{"compound": "NiS2O5", "space_group": "C2/c", "system": "Cl on O's site", "method": "ML-HSE06 hybrid DFT", "remark": "further charges may be stable", "(+/0) CTL above the VBM [eV]": 2.1}
{"compound": "alpha-BaCu2Se2", "system": "antisite selenium on the copper sublattice", "method": "ML-HSE06 hybrid DFT", "remark": "further charges may be stable", "(+/0) CTL above the VBM [eV]": 0.4}
{"compound": "trigonal ZrSe2", "space_group": "P-3m1, trigonal", "system": "selenium-site phosphorus", "method": "ML-DD-RSH-CAM", "remark": "further charges may be stable", "(+/0) CTL above the VBM [eV]": 0.0}
{"compound": "tetragonal ordered Cd0.2Zn0.8Se", "space_group": "I-4m2, tetragonal", "system": "cadmium-site germanium", "method": "ML-HSE06 hybrid DFT", "remark": "further charges may be stable", "(+/0) CTL above the VBM [eV]": 1.1}
{"compound": "NaAg2AsS4", "space_group": "I-42m", "system": "Mg on Na's site", "method": "ML-r2SCAN+rVV10 with HSE06 band edges", "remark": "further charges may be stable", "(+/0) CTL above the VBM [eV]": 1.5}
{"compound": "tetragonal ordered Cd0.5Zn0.5SiP2", "space_group": "I-4, tetragonal", "system": "cadmium-site sodium", "method": "ML-r2SCAN with HSE06 band edges", "remark": "further charges may be stable", "(+/0) CTL above the VBM [eV]": 0.1}
{"compound": "tetragonal LuNbO4", "space_group": "I4_1/a, tetragonal", "system": "oxygen-site bromine", "method": "ML-HSE06 hybrid DFT", "remark": "further charges may be stable", "(+/0) CTL above the VBM [eV]": 3.9}
{"compound": "trigonal Zn2SnO4", "space_group": "P-3, trigonal", "system": "native tin interstitial", "method": "ML-r2SCAN with HSE06 band edges", "remark": "further charges may be stable", "(+/0) CTL above the VBM [eV]": 3.0}
{"compound": "orthorhombic AgNiSbO3", "space_group": "P2_12_12_1, orthorhombic", "system": "antisite silver on the nickel sublattice", "method": "ML-r2SCAN with HSE06 band edges", "remark": "further charges may be stable", "(+/0) CTL above the VBM [eV]": 0.6}
{"compound": "alpha-B6O", "system": "oxygen-site fluorine", "method": "ML-r2SCAN with HSE06 band edges", "remark": "further charges may be stable", "(+/0) CTL above the VBM [eV]": 2.5}
{"compound": "tetragonal KNaLaNbO5", "space_group": "P4/nmm, tetragonal", "system": "potassium-site calcium", "method": "ML-DD-RSH-CAM", "remark": "further charges may be stable", "(+/0) CTL above the VBM [eV]": 5.8}
{"compound": "triclinic C12H18N4O", "space_group": "P-1, triclinic", "system": "native hydrogen interstitial", "method": "ML-r2SCAN with HSE06 band edges", "remark": "further charges may be stable", "(+/0) CTL above the VBM [eV]": 2.1}